Mn2CrVTe6 (manganese chromium vanadium telluride) (space group R3, no. 146)
functional: ML-r2SCAN+rVV10
plasma frequency ω_p: 1.8 eV

Ba5In2P (barium indium phosphide) (space group I4/mcm, no. 140)
functional: ML-DFT (r2SCAN)
plasma frequency ω_p: 1.4 eV